## orthorhombic GeMg2IrO6 (C222, orthorhombic)
ML-DFT-HSE06 results
estimated band gap: 1.54 eV